Approximate values: calculated results with some random noise added.

The short answer is that the approximate r2SCAN+rVV10 with HSE06 band edges electron barrier for PtSi(101) [Pnma] on BP(110) [F4̄3m] (remark: this method failed a lab check: a barrier's change between two metals on one substrate) is 0.48 eV.
The approximate HSE06 + spin-orbit coupling functional places the hole barrier from the first layer into the second for the In₀.₀₆₂₅Al₀.₆₈₇₅Ga₀.₂₅As₀.₇₅Sb₀.₂₅/In₀.₂₅Al₀.₃₇₅Ga₀.₃₇₅As heterojunction on a (001) InP substrate at 0.17 eV.
The approximate HSE06 functional places the binding energy (positive if they attract) (B_Si(-1) + O_i(+1) → B_Si–O_i(0)) for a pair made of silicon-site boron and oxygen at an interstitial site (B_Si–Oᵢ) in 4H-SiC (remark: B_Si–O_i can rearrange into a lower defect) at 1.98 eV.
Within the approximate r²SCAN approximation, the lowest energy found relative to the nearest pair (charge 0, 4.5 Å apart) for a pair made of nitrogen-site arsenic and nitrogen-site arsenic (AsN–AsN) in wurtzite GaN (#186) takes the value -0.05 eV.
In this work, the upper bound on the migration barrier (in all three dimensions) for Ru migration by the interstitial mechanism in La2O3 (P-3m1, hexagonal, charge +1, unpaired electrons: 1) at the approximate r²SCAN level is about 2.2 eV.
The predicted hole barrier for HfW₂(110) [Fd3̄m] on Cu₂SiSe₃(010) [Cc] (remark: this method failed a lab check: a barrier's change between two metals on one substrate), using approximate r2SCAN+rVV10 with HSE06 band edges, is 1.2 eV.
The lowest energy found relative to the nearest pair (charge +2, 4.81 Å apart) for a pair made of selenium-site chlorine and tungsten-site rhenium (ClSe–ReW) in 2H-WSe₂ (#194), according to approximate r²SCAN, is about -0.78 eV.
Note that the approximate r²SCAN energy relative to the main interface site (in place of Si, in the interior of Si0.75Ge0.25) for selenium occupying germanium or silicon sites at the interface of silicon grown on (001)-oriented Si₀.₇₅Ge₀.₂₅ (sheet concentration of 1.66×10¹⁴ atoms/cm²) (remark: the alloy is an ordered stand-in) is about 0.13 eV.
Approximate r²SCAN | Be migration by the interstitial mechanism in YOF (R-3m, rhombohedral, charge +2) | upper bound on the migration barrier (in all three dimensions) | 1.49 eV
With the approximate r2SCAN (Ansatz, on VASP's structure, k points: 4) functional, the segregation energy from the bulk for interstitial Se in the amorphous film of an a-Ti₀.₅₀(Si,Ge)0.50/Si₀.₅Ge₀.₅ contact (site 1, 1 Ti, 4 Ge and 4 Si neighbors, sample 3) works out to about -1.87 eV.
Within approximate r²SCAN, the unrelaxed work of separation for Ti3Be on amorphous Al2O3 (remark: a learned potential made the glass) comes to about 3.42 J/m².
The approximate HSE06 number for the binding energy (positive if they attract) (between neutral defects) of Sb on Sn's site next to a vacancy of Sn in rutile SnO2 (P42/mnm) (remark: the host may rearrange around Sb_Sn–v_Sn(0); Sb_Sn–v_Sn can rearrange into a lower defect; v_Sn(0) can rearrange into a lower defect; the host may rearrange around v_Sn(0); v_Sn can rearrange into a lower defect) is about 1.82 eV.
